Estimates for ideal, clean interfaces

estimated r2SCAN+rVV10 predicts that cubic V3Sb(111) on hexagonal Ho(0001) has a work of separation of 3.28 J/m². estimated r2SCAN+rVV10 gives P41212 SiO2(101) on P-3m1 Ba5Nb4O15(0001) a work of separation of 0.95 J/m². estimated r2SCAN+rVV10 predicts that orthorhombic Ba2ZnAs2(010) on cubic Mg2Sn(110) has a work of separation of 0.71 J/m². estimated r2SCAN+rVV10 gives Sb(0001) on KBr(110) (rock salt structure) (remark: this method failed a lab check: a work of adhesion's change between two substrates) a work of separation of 0.23 J/m². estimated r2SCAN+rVV10 predicts that trigonal SrSb2O6(11-20) on orthorhombic BaCO3(001) has a work of separation of 0.55 J/m². estimated r2SCAN+rVV10 gives Im-3m Ta(110) on Pa-3 PdAs2(100) a work of separation of 3.63 J/m². estimated r2SCAN+rVV10 predicts that orthorhombic NiGe(101) on CsCl-type TbMg(110) has a work of separation of 2.74 J/m². estimated r2SCAN+rVV10 gives Pnma NiSi(111) on P63/mmc CuScO2(10-10) (remark: this method failed a lab check: work of separation) a work of separation of 1.44 J/m². estimated r2SCAN+rVV10 gives Pm-3m HoTl(111) on Pm-3m SrMg(111) a work of separation of 1.72 J/m². estimated r2SCAN+rVV10 predicts that hexagonal WC(10-10) on cubic CaTe(100) (remark: this method failed a lab check: work of separation) has a work of separation of 0.8 J/m². estimated r2SCAN+rVV10 predicts that tetragonal BaNb4O6(001) on hexagonal AlB2(10-12) has a work of separation of 2.11 J/m². estimated r2SCAN+rVV10 predicts that B2 LiTl(110) on cubic KBr(100) (remark: this method failed a lab check: work of separation) has a work of separation of 0.3 J/m².